Surrogate-model predictions

With ML-estimated r²SCAN+rVV10, we obtain for the orthorhombic HfSi₂(021)/cubic KTaO₃(110) interface (remark: this method failed a lab check: work of separation) a work of separation W_sep of 1.1 J/m2.

With ML-estimated r²SCAN+rVV10, we obtain for Pna21 CdP2(010) on P-1 HfZrO4(001) [baddeleyite (001)] a work of separation W_sep of 0.6 J/m2.

Calculations on the orthorhombic InS(100)/tetragonal LaCuOS(001) interface with ML-estimated r²SCAN+rVV10 yield a work of separation W_sep of 0.8 J/m2.

With ML-estimated r²SCAN+rVV10, we obtain for the monoclinic TaON(100)/tetragonal AgTcO₄(001) interface a work of separation W_sep of 1.6 J/m2.

With ML-estimated r²SCAN+rVV10, we obtain for the hexagonal Sr(101̄1)/tetragonal PaAs₂(001) interface a work of separation W_sep of 1.4 J/m2.

Calculations on the cubic FeNi₃(111)/rhombohedral MgPdF₆(0001) interface with ML-estimated r²SCAN+rVV10 (remark: this method failed a lab check: work of separation) yield a work of separation W_sep of 2.7 J/m2.

Calculations on the hexagonal La(0001)/cubic Si(111) interface with ML-estimated r²SCAN+rVV10 (remark: this method failed a lab check: work of separation) yield a work of separation W_sep of 3.3 J/m2.

With ML-estimated r²SCAN+rVV10, we obtain for the TiO₂(101) (P4₂/mnm)/hexagonal LiO(0001) interface a work of separation W_sep of 0.5 J/m2.

Calculations on the monoclinic Pt₃Si(111̄)/cubic LaH₂(110) interface with ML-estimated r²SCAN+rVV10 yield a work of separation W_sep of 2.8 J/m2.

Calculations on the CrB-type TaB(111)/monoclinic MoO₂(101̄) interface with ML-estimated r²SCAN+rVV10 yield a work of separation W_sep of 2.9 J/m2.

Calculations on the trigonal BaMg₂Bi₂(0001)/layered LiNbO₂(0001) interface with ML-estimated r²SCAN+rVV10 yield a work of separation W_sep of 0.6 J/m2.

With ML-estimated r²SCAN+rVV10, we obtain for the B2 TiRe(111)/tetragonal Hf₃Si₂(111) interface a work of separation W_sep of 4.7 J/m2.